Estimates from a network trained on simulations for possibly hypothetical materials

Zr2Mn2C3 in C2/m; ML-DFT (r2SCAN); electron-phonon resistivity at 300 K 53 μΩ-cm
Pd2AlN in P4/nmm, #129; ML-DFT (r2SCAN); predicted E_gap 0.0 eV
CdGeAs2 in I-42d, As vacancy; ML-hybrid DFT (HSE06) (remark: further charges may be stable); (0/1−) thermodynamic transition level above the valence band edge 0.2 eV
La3WO6F3 in P63/m; ML-hybrid DFT (HSE06); electronic contribution to the dielectric constant 3.7
Li2SnCu2Se4 in R-3m; ML-r²SCAN+D4; rigidity modulus 23 GPa
I41/amd Mo2N(001) on P2/c ScTaO4(010); ML-r²SCAN+rVV10 (remark: this method failed a lab check); ideal work of separation 1.8 J/m2
Tl4YAc3S8 in R-3m, #166; ML-r²SCAN+rVV10 (remark: without LO-TO splitting); top zone-centre optical mode 267 1/cm
film of MgAl2O4(110) on ZnTe(110), fit 2; ML-r²SCAN+rVV10 with HSE06 band edges; band offset VBM(MgAl2O4) − VBM(ZnTe) -3.3 eV
diamond(111) with a HfPt3 overlayer; ML-r²SCAN with HSE06 band edges (remark: this method failed a lab check); n-type Schottky barrier 4.3 eV
Sr2NiWO6 in I4/m, (001) surface; ML-r²SCAN+U; valence band maximum below the vacuum level 4.6 eV
Cs2PtPb3Br2Cl10 in P-1; ML-hybrid DFT (HSE06); predicted E_gap 3.0 eV
I-4 BAsO4(100) on P4/nmm CuMnAs(001); ML-r²SCAN+rVV10 (remark: this method failed a lab check); ideal work of separation 1.5 J/m2